Output of a DFT surrogate for real and hypothetical materials (not calculations)

Compound, Space group, Case, Functional, Remark, Result
Ca2ZnO3, "Fddd, orthorhombic", at 300 kelvin, ML-r²SCAN, -, isotope-pure lattice thermal conductivity (LTC) 2.89 W/mK
a-Se62Ge31Si7, -, -, ML-r²SCAN+D3, a learned potential made the glass, formation energy -0.22 eV atom⁻¹
LaAlMg2, "Cmcm, orthorhombic", (110)-oriented surface, an ML model of the study of adsorption in HSE06+D4 (starting from r²SCAN's structures), -, energy of adsorption of oxygen from D4-corrected HSE06 -2.34 eV
BaSr2Ca3Al4P6N2, "I-4m2, tetragonal", -, ML-r²SCAN, -, electronic contribution to the dielectric constant from r2SCAN 7.34
RaZrO3, "Imma, orthorhombic", -, ML-r²SCAN, without LO-TO splitting, ω_max(Γ) 737 cm-1
Ba3H5Cl, "Cmcm, orthorhombic", (010)-oriented surface, ML-r²SCAN+D4, -, ionization potential 4.77 eV
BaMg2Zn3P42, "P4/n, tetragonal", P antisite on the Zn site (P_Zn), ML-DD-RSH-CAM, further charges may be stable, donor level (+1/0) above Ev 1.26 eV
a-Si0.91Sc0.09O1.62N0.22, -, -, ML-r²SCAN, a learned potential made the glass, formation energy -2.70 eV atom⁻¹